K$_4$MgTiZnGeO$_8$ [P1, #1] was studied in ML-r²SCAN shifted to the HSE06 gap, where its refractive index at long wavelengths equals 1.68.
Within ML-r²SCAN+rVV10 shifted to the HSE06 gap, ZrUN$_2$ClO$_9$ [Cmcm, #63] is found to have a refractive index at long wavelengths of 1.86.